{"compound": "Ga4In2Cu5", "space_group": "C2/m, #12", "method": "ML-DFT-r2SCAN", "plasma frequency [eV]": 6.03}
{"compound": "Tm35In29Ag2Sn3", "space_group": "Cc", "method": "ML-DFT-r2SCAN", "bulk modulus [GPa]": 64}
{"compound": "LiNbO3(11−20)–CuZn(110) interface", "method": "ML-r²SCAN+rVV10 with HSE06 band edges", "electron barrier [eV]": 0.75}
{"compound": "amorphous Zn42In39Ga19 oxide", "method": "ML-DFT-r2SCAN", "remark": "a learned potential made the glass", "static dielectric constant": 14.1}
{"compound": "monolayer MoSi2N4 on Sn(100)", "method": "ML-r²SCAN+rVV10 with HSE06 band edges", "remark": "this method failed a lab check", "electron barrier [eV]": 0.44}
{"compound": "amorphous Hf0.59La0.28Ga0.13Ox", "method": "ML-DFT-r2SCAN", "remark": "a learned potential made the glass", "static dielectric constant": 19.9}
{"compound": "β-(AlxGa1−x)2O3 (x = 0.375)/β-(AlxIn1−x)2O3 (x = 0.75) heterojunction, (001) orientation, at the in-plane lattice constant of β-Ga2O3", "method": "an ML model of a dielectric-dependent hybrid + SOC", "remark": "this method failed a lab check", "hole barrier from the first layer into the second [eV]": 0.21}
{"compound": "Fm-3m LiCl(100) on Pnnm OsAs2(010)", "method": "ML-r²SCAN+rVV10", "remark": "this method failed a lab check", "work of separation [J/m²]": 0.23}
{"compound": "MgGa3As3Se", "space_group": "Pmn21", "system": "(110) surface", "method": "ML-DFT-r2SCAN", "surface energy [J/m²]": 0.54}
{"compound": "LaGaO3/LaScxY1−xO3 (x = 0.5) heterojunction, (001) orientation, at the in-plane lattice constant of SrTiO3", "method": "an ML model of a dielectric-dependent hybrid + SOC", "remark": "this method failed a lab check", "hole barrier from the first layer into the second [eV]": -0.10}
{"compound": "RbKCdH4", "space_group": "Cmcm", "method": "ML-DFT-r2SCAN", "mean electron effective mass [electron masses]": 0.58}
{"compound": "C9H11N3F2", "space_group": "R32, #155", "method": "ML-r²SCAN+rVV10", "mean electron effective mass [electron masses]": 5.4}
{"compound": "corundum-structured Al2O3(11−20)–TiN(001) interface", "method": "ML-r²SCAN+rVV10", "remark": "this method failed a lab check", "work of separation [J/m²]": 1.14}
{"compound": "Ti3W2", "space_group": "Cmcm, #63", "method": "ML-DFT-r2SCAN", "bulk modulus [GPa]": 179}
{"compound": "K4Ru(NO2)6", "space_group": "P-1", "method": "ML-DFT-PBEsol", "shear modulus [GPa]": 9.3}
{"compound": "InxGa1−xAs (x = 0.375)/InxAl1−xSb (x = 0.375) heterojunction, (001) orientation, at the in-plane lattice constant of Zn0.625Cd0.375Se", "method": "ML-HSE06 + SOC", "remark": "this method failed a lab check", "hole barrier from the first layer into the second [eV]": -0.80}
{"compound": "Cu3Au(111) on ZrSiO4(100) (zircon structure)", "method": "ML-r²SCAN+rVV10 with HSE06 band edges", "electron barrier [eV]": 2.11}
{"compound": "a-Ti0.8Sr0.2O1.1N0.47/GaN insulator-semiconductor interface", "method": "ML-r²SCAN with hybrid band edges", "remark": "a learned potential made the glass; this method failed a lab check", "electron barrier [eV]": 0.55}
{"compound": "BaTiO3/LaScO3 heterojunction, (001) orientation, at the in-plane lattice constant of KTaO3", "method": "an ML model of a dielectric-dependent hybrid + SOC", "remark": "this method failed a lab check", "hole barrier from the first layer into the second [eV]": 0.23}
{"compound": "LaMg2(100) with a CoSi(100) overlayer", "method": "ML-r²SCAN+rVV10", "remark": "this method failed a lab check", "work of separation [J/m²]": 2.65}
{"compound": "PbRhInCaBa", "space_group": "Amm2, #38", "method": "ML-DFT-r2SCAN", "resistivity at 300 K [μΩ cm]": 68}
{"compound": "Th2YO4", "space_group": "I41/a, #88", "system": "neutral vacancy on the O sublattice (VO), O-rich", "method": "ML-DFT-r2SCAN", "formation energy [eV]": 6.71}
{"compound": "amorphous Al-Ba-Te-Sr-O-N (cation ratio Al:Ba:Te:Sr = 64:18:14:4, N/(N+O) = 0.12)", "method": "ML-r²SCAN+rVV10", "remark": "a learned potential made the glass", "Young's modulus [GPa]": 84}
{"compound": "amorphous Si42Ca40Hf18 oxide", "method": "ML-r²SCAN with HSE06's shift", "remark": "a learned potential made the glass; this method failed a lab check", "estimated Tauc gap [eV]": 6.16}